Compound; Symmetry; Case; Theory; Lattice thermal diffusivity [mm²/s]
calcium yttrium aluminate (CaYAlO4); I4mm; at 300 K; ML-r2SCAN; 2.38
CsLi3H2Se3; P4/nmm; at 300 K; ML-r²SCAN+rVV10; 0.69
Y8Te3SeO8; P-1; at 300 K; ML-r2SCAN; 2.19
Mg2HgSe3; Cc; at 300 K; ML-r2SCAN; 0.84
Ba5As4P4; C2/m; at 300 K; ML-r2SCAN; 0.94
RaSiN2; Cmce; at 300 K; ML-r2SCAN; 3.61
SrMg2As2; P-3m1; at 300 K; ML-r²SCAN+rVV10; 5.3
Ca4CoTaO8; Cmmm; at 300 K; ML-r²SCAN+U; 1.75
ordered CaSe0.5S0.5; P4/mmm; at 300 K; ML-r2SCAN; 8.0
BaAlAsO; P63mc; at 300 K; ML-r2SCAN; 4.2
AmNbO4; C2/c; at 300 K; ML-r2SCAN; 1.64
La6Mg3ZrSi2S18; Immm; at 300 K; ML-r2SCAN; 0.92
Sr3Ti2Tl3SnSbO16; P-43n; at 300 K; ML-r2SCAN; 0.79
Ca2ZrO4; I-42d; at 300 K; ML-r2SCAN; 1.81
Ca3SiO4Cl2; P21/c; at 300 K; ML-r2SCAN; 0.65
C32H22F2N6NiS4; P-1; at 300 K; ML-r²SCAN+rVV10; 0.84